Surrogate-model predictions

the cubic Fe(111)/orthorhombic Ag₂BaSnS₄(010) interface was studied in ML-predicted r2SCAN+rVV10 (remark: this method failed a lab check: work of separation), where its W_sep equals 1.99 J/m^2.
Within ML-predicted r2SCAN+rVV10, the α2-Ti₃Al(0001)/orthorhombic YSi(010) interface is found to have a W_sep of 2.26 J/m^2.